Estimated by a model fitted to DFT

- polar orthorhombic hafnium dioxide (space group Pca2_1, No. 29), substitutional Si on the Hf site next to N at an interstitial site (Si(Hf)–N(i)): estimated DFT-HSE06 (remark: shallow levels aren't counted) (3-/-) charge transition level below the CBM 0.79 eV
- indium gallium zinc oxide (InGaZnO4) (space group P2/m, No. 10), substitutional Lu on the Zn site next to Cr at an interstitial site (Lu(Zn)–Cr(i)), ordered alloy phase: ML-DFT-HSE06 (remark: shallow levels aren't counted) (3+/4+) charge transition level below the CBM 2.17 eV
- α-aluminium oxide (space group R-3c, No. 167), substitutional Nb on the Al site next to a missing Al atom (Nb(Al)–v(Al)): estimated DFT-HSE06 (remark: shallow levels aren't counted) (2-/-) charge transition level below the CBM 3.03 eV
- ordered Hf0.5Zr0.5O2 (space group Pc, No. 7), substitutional In on the Zr site next to substitutional La on the Hf site (In(Zr)–La(Hf)), ordered alloy phase: surrogate DFT-HSE06 (remark: shallow levels aren't counted) (2-/0) charge transition level below the CBM 4.38 eV
- zinc-blende CdTe (space group F-43m), O on Te's site next to interstitial vanadium (V, which isn't a vacancy): surrogate DFT-HSE06 (remark: shallow levels aren't counted) (+/2+) charge transition level below the CBM 1.04 eV
- 4H-SiC (space group P63mc), Sn on C's site next to interstitial O: ML-estimated DFT-HSE06 (remark: shallow levels aren't counted) (+/2+) charge transition level below the CBM 2.4 eV
- zircon (ZrSiO4), missing O atom next to Cr at an interstitial site (v(O)–Cr(i)): ML-DFT-HSE06 (remark: shallow levels aren't counted) (-/0) charge transition level below the CBM 1.01 eV